| Formula | Space group | Method | Bare plasma frequency ωpl [eV] |
|---|---|---|---|
| CuPdBa2 | No. 11 | ML-r²SCAN | 3.25 |